Estimates, from a fitted model

For each compound: ML-estimated E_g [electronvolts]; ML-estimated highest Γ-point phonon frequency [cm-1]
SmI₀.₀₃Cl₀.₉₇O | 4.7 502
Na3Mg3InP4 | 1.9 348
Cu1 Nb3 S8 | 0.8 452
B2 F2 O3 Pt1 | 2.9 1248
Ca₃Mo₀.₅W₀.₅O₆ | 3.2 835
La0.4Fe1.6O3 | 2.1 728
Al1 As1 Te1 Zn1 | 2.2 350
MgNb₀.₅Ta₁.₅O₆ | 4.0 908